Neural-network predictions for real and hypothetical materials (not calculations):

According to ML-r2SCAN+rVV10 with HSE06 band edges, C-type Pr2O3(110) covered by perovskite PrScO3(001) (remark: 4f levels left out) has a valence band discontinuity ΔE_v (positive if higher in PrScO3) of 0.01 eV.
At the ML-r2SCAN+rVV10 with HSE06 band edges level, P-4m2 InGaAs2(112) [zincblende (110)] on P21/m PbTi3O7(001) shows a valence band discontinuity ΔE_v (positive if higher in InGaAs2) of 1.99 eV.
According to ML-r2SCAN+rVV10 with HSE06 band edges, orthorhombic AlInN2(010) [wurtzite (10-10)] covered by trigonal CaI2(0001) has a valence band discontinuity ΔE_v (positive if higher in CaI2) of -1.37 eV.
At the ML-r2SCAN+rVV10 with HSE06 band edges level, orthorhombic Sb2S3(100) covered by rhombohedral MoS2(0001) shows a valence band discontinuity ΔE_v (positive if higher in MoS2) of 0.06 eV.
At the ML-r2SCAN+rVV10 with HSE06 band edges level, Fm-3m NaBr(110) on I-42m Zr3GeO8(001) shows a valence band discontinuity ΔE_v (positive if higher in NaBr) of 0.99 eV.
According to ML-r2SCAN+rVV10 with HSE06 band edges, cubic LaAlO3(110) covered by chalcopyrite CuInTe2(103), lattice match 2 has a valence band discontinuity ΔE_v (positive if higher in CuInTe2) of 3.00 eV.
According to ML-r2SCAN+rVV10 with HSE06 band edges, Immm CsO(010) on I-42d CuAlSe2(110) has a valence band discontinuity ΔE_v (positive if higher in CsO) of 0.86 eV.
According to ML-r2SCAN+rVV10 with HSE06 band edges, tetragonal HfO2(001) covered by rhombohedral AlF3(01-12) has a valence band discontinuity ΔE_v (positive if higher in AlF3) of -2.92 eV.
At the ML-r2SCAN+rVV10 with HSE06 band edges level, orthorhombic AlInN2(100) [wurtzite (11-20)] covered by hexagonal BaAgSb(0001) shows a valence band discontinuity ΔE_v (positive if higher in BaAgSb) of 2.23 eV.
According to ML-r2SCAN+rVV10 with HSE06 band edges, cubic GaAs(111)B covered by cubic K2PdCl6(111) has a valence band discontinuity ΔE_v (positive if higher in K2PdCl6) of -1.72 eV.
At the ML-r2SCAN+rVV10 with HSE06 band edges level, cubic GaAs(110) covered by rhombohedral CdCN2(01-12) shows a valence band discontinuity ΔE_v (positive if higher in CdCN2) of -1.41 eV.
According to ML-r2SCAN+rVV10 with HSE06 band edges, 4H SiC(0001)B covered by rhombohedral RbDyO2(0001), lattice match 2 (remark: 4f levels left out) has a valence band discontinuity ΔE_v (positive if higher in RbDyO2) of 1.22 eV.
At the ML-r2SCAN+rVV10 with HSE06 band edges level, Fd-3m Y2Ti2O7(110) on Pa-3 FeS2(100) shows a valence band discontinuity ΔE_v (positive if higher in Y2Ti2O7) of -1.47 eV.
At the ML-r2SCAN+rVV10 with HSE06 band edges level, orthorhombic BaI2(101) covered by tetragonal BaTiO3(100), lattice match 2 shows a valence band discontinuity ΔE_v (positive if higher in BaTiO3) of -1.45 eV.
At the ML-r2SCAN+rVV10 with HSE06 band edges level, CsCaCl3(100) (Pm-3m) covered by 6H SiC(0001)B shows a valence band discontinuity ΔE_v (positive if higher in SiC) of 2.74 eV.
According to ML-r2SCAN+rVV10 with HSE06 band edges, hexagonal AlN(10-10) covered by rhombohedral RbHoSe2(0001) (remark: 4f levels left out) has a valence band discontinuity ΔE_v (positive if higher in RbHoSe2) of 4.27 eV.
At the ML-r2SCAN+rVV10 with HSE06 band edges level, defect chalcopyrite ZnAl2Te4(100) covered by cubic YN(100) shows a valence band discontinuity ΔE_v (positive if higher in YN) of 1.34 eV.
According to ML-r2SCAN+rVV10 with HSE06 band edges, tetragonal SnO2(100) covered by rhombohedral RbLaS2(0001) has a valence band discontinuity ΔE_v (positive if higher in RbLaS2) of 3.15 eV.
At the ML-r2SCAN+rVV10 with HSE06 band edges level, Fm-3m CrN(100) on P63mc ZnO(0001)B, fit 3 shows a valence band discontinuity ΔE_v (positive if higher in CrN) of 1.69 eV.
At the ML-r2SCAN+rVV10 with HSE06 band edges level, γ-Bi2MoO6(120) covered by cubic GaSb(110) shows a valence band discontinuity ΔE_v (positive if higher in GaSb) of 2.88 eV.
At the ML-r2SCAN+rVV10 with HSE06 band edges level, cubic AlAs(110) covered by rhombohedral RbHoSe2(0001) (remark: 4f levels left out) shows a valence band discontinuity ΔE_v (positive if higher in RbHoSe2) of 1.58 eV.
At the ML-r2SCAN+rVV10 with HSE06 band edges level, cubic ZnS(100) covered by Ruddlesden-Popper Ca3Ti2O7(100) shows a valence band discontinuity ΔE_v (positive if higher in Ca3Ti2O7) of -1.25 eV.
At the ML-r2SCAN+rVV10 with HSE06 band edges level, Fd-3m Bi2Sn2O7(110) on Cmcm Ca3VN3(001) shows a valence band discontinuity ΔE_v (positive if higher in Bi2Sn2O7) of -2.14 eV.
At the ML-r2SCAN+rVV10 with HSE06 band edges level, tetragonal AgInSe2(101) covered by CaFe2O4-type SrY2O4(001) shows a valence band discontinuity ΔE_v (positive if higher in SrY2O4) of -1.64 eV.